Surrogate-model predictions

Crystal & Method & Separation work [J m-2] \\
\hline
Ba2OTe(001) deposited on SrSe(100) & ML-r2SCAN+rVV10 & 0.31 \\
Ga2AsP(112) [zincblende (110)] deposited on AlP(110) & ML-r2SCAN+rVV10 & 2.13 \\